Predictions of a model fitted to DFT for real and hypothetical materials (not simulated directly).

YRh/Si(111) interface, with interfacial Bi / ML-r2SCAN with HSE06 band edges (remark: this method failed a lab check) / n-type Schottky barrier 0.32 eV
Ni3Sn4/AlGaAs2(110) interface / ML-r2SCAN with HSE06 band edges (remark: this method failed a lab check) / n-type Schottky barrier 0.99 eV
PdSn3/ZnSe(001) interface / ML-r2SCAN with HSE06 band edges (remark: this method failed a lab check) / n-type Schottky barrier 1.02 eV
BaSi6 on Si(110), with segregated Sr / ML-r2SCAN with HSE06 band edges (remark: this method failed a lab check) / n-type Schottky barrier 0.56 eV
LaSe/GaP(001) interface / ML-r2SCAN with HSE06 band edges (remark: this method failed a lab check) / n-type Schottky barrier 1.21 eV
AuCu3 on CdS(0001) / ML-r2SCAN with HSE06 band edges (remark: this method failed a lab check) / n-type Schottky barrier 0.40 eV
NbB2/3C-SiC(110) interface / ML-r2SCAN with HSE06 band edges (remark: this method failed a lab check) / n-type Schottky barrier 0.64 eV
ZrGa2/F-terminated diamond(111) interface / ML-r2SCAN with HSE06 band edges (remark: this method failed a lab check) / n-type Schottky barrier 0.43 eV
HfN on β-Ga2O3(-201) / ML-r2SCAN with HSE06 band edges (remark: this method failed a lab check) / n-type Schottky barrier -0.31 eV
ErGa2/Ge(001) interface / ML-r2SCAN with HSE06 band edges (remark: this method failed a lab check; 4f levels left out) / n-type Schottky barrier 0.30 eV
ZrOs2 on 3C-SiC(001) / ML-r2SCAN with HSE06 band edges (remark: this method failed a lab check) / n-type Schottky barrier 0.46 eV
ScAu/In2AsP(001) interface / ML-r2SCAN with HSE06 band edges (remark: this method failed a lab check) / n-type Schottky barrier -0.26 eV
Ni4B3/4H-SiC(000-1) interface / ML-r2SCAN with HSE06 band edges (remark: this method failed a lab check) / n-type Schottky barrier 1.14 eV
Zr3Ga2/Si(110) interface / ML-r2SCAN with HSE06 band edges (remark: this method failed a lab check) / n-type Schottky barrier 0.31 eV
Fe2B/Si(001) interface, with interfacial As / ML-r2SCAN with HSE06 band edges (remark: this method failed a lab check) / n-type Schottky barrier 0.40 eV
TaRh3/O-terminated diamond(111) interface / ML-r2SCAN with HSE06 band edges (remark: this method failed a lab check) / n-type Schottky barrier 3.65 eV